The (010) surface of Y4CrOS6 [Pmn21] (from the bulk band edges) was studied in ML-HSE06, where its ionization potential (IP) equals 5.33 eV.

amorphous Y0.7Zr0.3O1.65 on monolayer WSe2 was studied in ML-r²SCAN with hybrid band edges (remark: a learned potential made the glass; this method failed a lab check), where its electron barrier from WSe2 into Y0.7Zr0.3O1.65 equals 2.48 eV.

Within ML-r²SCAN+rVV10 with HSE06 band edges, CuAu (101) bonded to TiO2-terminated SrTiO3 (001) (cubic perovskite structure) is found to have an n-type Schottky barrier height of 0.42 eV.

Within ML-r²SCAN+rVV10 with HSE06 band edges, a film of KI (110) (Fm-3m) on Sr3V2O8 (0001) (R-3m) is found to have a hole barrier from KI into Sr3V2O8 of 1.10 eV.

trigonal TlTiS2(01-13) surface [P-3m1] was studied in ML-r2SCAN, where its E_surf equals 0.33 J/m2.

cubic ThFeSb [F-43m] was studied in ML-r2SCAN, where its plasma energy ħω_p (r2SCAN) equals 1.88 eV.

tetragonal BePd(SO3)2 [I-4] was studied in ML-HSE06, where its optical permittivity ε_opt equals 3.04.

Within ML-r²SCAN+rVV10, trigonal Sb2(AsSe4)2(As2Se7) [P-3] is found to have a heat of formation of -0.07 eV per atom.

Within ML-r2SCAN, the (101) surface of W2Fe3Al4 [C2/m] is found to have a work function φ of 4.59 eV.

Within ML-r2SCAN, Sc as a dilute alloying solute in fcc Ni is found to have an E_sol relative to the pure solute element of -0.78 eV.

Within ML-r2SCAN, the (10-17) surface of KZn4As2P [R-3m] is found to have an ionization potential (IP) of 3.66 eV.

Ce2Ho3Sc15 [Immm] was studied in ML-r2SCAN, where its plasma frequency ωp equals 1.71 eV.